## SrZr(PO4)2 [P21, #4]
ML-r²SCAN results
static dielectric constant: 10.0